Values estimated by a neural network for materials that may not exist (not calculations).

[ML-PBEsol+U] CrF3 (space group #167): ε_inf = 2.9
[ML-r2SCAN] Cu3Ag2H12N3F11 (space group #156): ε_inf = 2.8
[ML-r2SCAN and r2SCAN+rVV10] AcAlTe3 (space group Ama2): ε_inf = 7.0
[ML-r2SCAN] La2SnO5 (space group #164): ε_inf = 4.2
[ML-HSE06, on the structure from r2SCAN+rVV10] ScSbO3 (space group Pnma): optical dielectric constant ε∞ calculated with HSE06 = 5.3
[ML-HSE06] CuVO2 (space group #194): ε_inf = 8
[ML-r2SCAN+U and HSE06] CsFe(HPO4)Cl2 (space group C2221): ε_inf = 2.8
[ML-r2SCAN] RaSi(PO4)2 (space group C2/m): ε_inf = 2.7
[ML-r2SCAN+U and HSE06] CaMn2AsO4 (space group #5): ε_inf = 4.7
[ML-r2SCAN and r2SCAN+rVV10] Mo2Li2O5(OH)4 (space group #1): ε_inf = 2.8
[ML-r2SCAN] Cs2H2P2O7 (space group #146): ε_inf = 2.3
[ML-r2SCAN] LiBSiO4 (space group #6): electronic part of the relative permittivity at the r²SCAN level = 2.6
[ML-HSE06] Ho2SrSiO6 (space group #29): ε_inf = 3.3
[ML-r2SCAN] K2Nb4O11 (space group #1): ε_inf = 5.0
[ML-r2SCAN and PBEsol+U] C3Cu2Fe2O5S2 (space group I4/mmm): ε_inf = 6.0
[ML-r2SCAN] BiGaO3 (space group #54): ε_inf = 4.8